Machine-learning estimates, not calculations

hexagonal NbN(10-10)/delafossite PtCoO<sub>2</sub>(01-12) | ML-predicted r2SCAN+rVV10 | W<sub>sep</sub> 2.6 J/m2
P42/mnm TaO2(101) on P3121 AlPO4(0001) | ML-predicted r2SCAN+rVV10 (remark: this method failed a lab check: work of separation) | W<sub>sep</sub> 2 J/m2